Estimates for ideal, clean interfaces

- I4/mmm Pt2Si(112) on a Pm-3m TbZn(110) substrate: surrogate r2SCAN+rVV10 work of separation 3.25 J/m²
- Pm-3m LuMg(110) on a Pm-3m TmTl(110) substrate: surrogate r2SCAN+rVV10 work of separation 2.24 J/m²